ML estimates for possibly hypothetical materials

compound & method & remark & electron barrier from the first layer into the second [eV] \\
\hline
In$_{0.5}$Ga$_{0.5}$As/In$_{0.4375}$Ga$_{0.5625}$As$_{0.75}$Sb$_{0.25}$ heterojunction, pseudomorphic on GaP(110) & ML-HSE06 with spin–orbit coupling & this method failed a lab check & -0.03 \\